ML estimates for materials that may not exist:

Task: estimate the ML-r²SCAN+rVV10 result for monoclinic Li8Br4F4N2O4 (C2/c).
Answer: density 2.94 g/cm³

Q: What does ML-r2SCAN meta-GGA give for CaMg3Rh8 (R3m)?
A: The wavelength (dip in reflectance) is 478 nm.

Q: What does ML-r2SCAN meta-GGA give for monoclinic Y2IrSn2 intermetallic (C2/m)?
A: The interband ε2 (5 eV) is 9.3.

Task: estimate the ML-r2SCAN meta-GGA result for Mg2ReNi6H9 (P-31m).
Answer: magnetic moment 0.001 μB per atom